Estimated by a model fitted to DFT

Crystal & Theory & Remark & W$_{sep}$ [J/m2] \\
\hline
Fm-3m Al(100) on P4/nmm LaCuOS(101) & ML-predicted r2SCAN+rVV10 & this method failed a lab check: work of separation & 1.09 \\
P6/mmm CoSn(20-21) on P4/mmm FePd(001) & ML-predicted r2SCAN+rVV10 & - & 3.6 \\
Pt$_3$Ge(112) on top of Pd$_3$Sn(110) & ML-predicted r2SCAN+rVV10 & - & 3.45 \\
Fd-3m LuRh2(111) on P-1 CaGe2O5(010) & ML-predicted r2SCAN+rVV10 & this method failed a lab check: work of separation & 1.81 \\
V(110)/N-terminated MoN(11$\bar{2}$0) (δ-MoN structure) interface & ML-predicted r2SCAN+rVV10 & this method has passed no lab check, and failed one on pairs that react & 4.71 \\
BaNbO$_3$(100) on top of SrPd$_2$(100) & ML-predicted r2SCAN+rVV10 & - & 1.84 \\
AuSn(0001) on top of SrNb$_6$O$_{16}$(010) & ML-predicted r2SCAN+rVV10 & this method failed a lab check: work of separation & 0.82 \\
Sr(111)/HfO$_2$(101) (tetragonal zirconia structure) interface & ML-predicted r2SCAN+rVV10 & this method failed a lab check: a work of adhesion's change between two substrates & 0.9 \\
P4/nmm PaAs2(001) on Pm-3m TbZn(100) & ML-predicted r2SCAN+rVV10 & - & 2.5 \\
hexagonal NbN(10$\bar{1}$0) on top of MgSb$_2$O$_6$(100) & ML-predicted r2SCAN+rVV10 & this method failed a lab check: work of separation & 1.36 \\
MnAl(201) on top of TbAs(100) & ML-predicted r2SCAN+rVV10 & - & 1.98 \\
Ti$_5$Si$_3$(0001) on top of CaH$_2$(100) & ML-predicted r2SCAN+rVV10 & this method failed a lab check: work of separation & 1.88 \\